Machine-learning estimates, not calculations

1. ferroelectric orthorhombic hafnium oxide, Si_Hf-Li_i complex: estimated hybrid DFT (HSE06) Eb (positive means attraction) for (Si_Hf–Li_i)^- from Si_Hf^2- + Li_i^+ 1.28 eV
2. wurtzite gallium nitride [P63mc], Cl_N-Ge_Ga complex: estimated hybrid DFT (HSE06) Eb (positive means attraction) for (Cl_N–Ge_Ga)^+ from Cl_N^0 + Ge_Ga^+ 0.55 eV